Machine-learning estimates, not calculations

α-quartz GeO2 in P3121, P on Ge's site next to Sn on Ge's site by estimated HSE06 hybrid DFT (remark: shallow levels aren't counted) -> (-/+) CTL above the VBM 4.86 eV
diamond cubic Si in Fd-3m, complex of Ag on a lattice site and In on a lattice site by surrogate HSE06 hybrid DFT (remark: shallow levels aren't counted) -> (0/+) CTL above the VBM 0.17 eV